Machine-learning estimates, not calculations

1. Bi(0001) on top of TiC(001) (rock salt structure): ML-r2SCAN+rVV10 (remark: this method has passed no lab check, and failed one on pairs that react) reversible work per unit area to separate the interface into two free surfaces 0.64 J m-2
2. monoclinic Bi2O3(010) on a t-HfO2(101) substrate: ML-r2SCAN+rVV10 work per unit area to separate the interface into two free surfaces 0.62 J m-2
3. tetragonal V3B2(201) on a tetragonal Pt2Si(101) substrate: ML-r2SCAN+rVV10 work per unit area to separate the interface into two free surfaces 3.57 J m-2
4. cubic FeRh(100) on a hexagonal NiSb(10-10) substrate: ML-r2SCAN+rVV10 work per unit area to separate the interface into two free surfaces 2.76 J m-2
5. cubic VN(100) on a cubic TiC(100) substrate: ML-r2SCAN+rVV10 work per unit area to separate the interface into two free surfaces 1.43 J m-2
6. orthorhombic VB(010) on a rhombohedral AlF3(01-12) substrate: ML-r2SCAN+rVV10 (remark: this method failed a lab check: work of separation) work per unit area to separate the interface into two free surfaces 0.84 J m-2
7. orthorhombic ZnSiN2(010) on a rhombohedral AlF3(01-12) substrate: ML-r2SCAN+rVV10 work per unit area to separate the interface into two free surfaces 1.56 J m-2
8. P63/mmc Nb4AlC3(0001) on P6422 TaSi2(10-10): ML-r2SCAN+rVV10 work per unit area to separate the interface into two free surfaces 4.06 J m-2
9. tetragonal Nb4O5(101) on a wurtzite-kesterite Ag2ZnSiS4(010) substrate: ML-r2SCAN+rVV10 (remark: this method failed a lab check: work of separation) work per unit area to separate the interface into two free surfaces 1.33 J m-2
10. hexagonal WC(11-20) on a chalcopyrite CuBS2(103) substrate: ML-r2SCAN+rVV10 (remark: this method failed a lab check: work of separation) work per unit area to separate the interface into two free surfaces 2.04 J m-2
11. CsCl-type ErMg(111) on an orthorhombic GdAlO3(110) substrate: ML-r2SCAN+rVV10 (remark: this method failed a lab check: work of separation) work per unit area to separate the interface into two free surfaces 2.23 J m-2
12. cubic V3Sn(111) on an orthorhombic CaSO4(100) substrate: ML-r2SCAN+rVV10 (remark: this method failed a lab check: work of separation) work per unit area to separate the interface into two free surfaces 1.01 J m-2